Rough figures, taken from calculations and perturbed at random

Calculations on a Ca substitutional on Hf complexed with a Ca substitutional on Hf in baddeleyite-type hafnium oxide with approximate HSE06 yield a complex binding energy (Fermi energy at the conduction band edge, > 0 is attractive) of -0.95 eV.

With approximate HSE06, we obtain for migration of the As interstitial in corundum alumina (singly negative) an E_mig for 3D diffusion of 1.03 eV.

Calculations on migration of the B_{Si}–V_{Si} pair in 3C-silicon carbide (net charge 0, unpaired electrons: 1) with approximate HSE06 yield an E_mig for 3D diffusion of 8.02 eV.